## rhombohedral GaAlO3 (#155), Ge substituting for Ga
ML-r2SCAN with HSE06 band edges results
remark: further charges may be stable
transition level above valence band (+1/0): 5.50 eV